Approximate values: calculated results with some random noise added.

Checked the approximate HSE06 binding energy (positive if they attract) (between neutral defects) for the F–Mg complex (F(i)–Mg(Zr)) in monoclinic ZrO2 (P2_1/c) (remark: Mg_Zr–F_i(-1) can rearrange into a lower defect; Mg_Zr–F_i can rearrange into a lower defect; the host may rearrange around F_i(0); F_i can rearrange into a lower defect) and got about 0.28 eV.
Property: electron barrier from the first layer into the second; system: the In0.25Al0.75As/GaAs0.4375Sb0.5625 heterojunction grown on InP(001); approximate HSE06 + SOC value: 0.19 eV.
The short answer is that the approximate HSE06 metastable transition level below conduction band (0/-1) for the Si–Cl complex (Si(Zr)–Cl(O)) in monoclinic ZrO2 (P2_1/c) is about 0.84 eV.
We report the approximate PBE0 transition level above valence band (+2/+1) for the Mg–Ga complex (Mg(Hf)–Ga(Hf)) in monoclinic HfZrO4 (Pc, alloy with ordered site occupancy) (remark: the host may rearrange around Ga_Hf–Mg_Hf(+2); the host may rearrange around Ga_Hf–Mg_Hf(+1)) as 0.91 eV.
Within approximate HSE06, the binding energy (positive if they attract) (Si_Hf(0) + H_i(-1) → Si_Hf–H_i(-1)) for the H–Si complex (H(i)–Si(Hf)) in monoclinic HfO2 (P2_1/c) comes to about 1.8 eV.
Approximate r2SCAN+rVV10 with HSE06 band edges puts the valence offset (film less substrate) for Fm-3m YN(100) on a P-3m1 TiS2(0001) substrate at 0.24 eV.
According to approximate r²SCAN, the segregation energy (from the interior of Al0.25Ga0.75N) for substitutional Si on the Al or Ga site at the Al0.25Ga0.75N/GaN(0001) heterointerface (0.95·10¹⁴ at./cm²) equals about -0.08 eV.
